# Learned estimates of DFT results for possibly hypothetical materials (not simulated directly)

When Al₂CO (space group I4̄2d) (at T = 300 K) is calculated with ML-r2SCAN, the lattice thermal conductivity κ_pure of isotopically pure material is 41 W/m-K. We ran ML-r²SCAN+U and HSE06 on Mg24CrV5O30 (space group P1) and found that its total (electronic + ionic) dielectric constant is 10.0.